V3CrIn2C2 (P3m1) / ML-DFT-PBEsol / bulk elastic modulus: 168 GPa
Y2CoGa4Ge2(105) surface (I4/mmm) / ML-DFT-r2SCAN / surface energy σ: 1.12 J/m2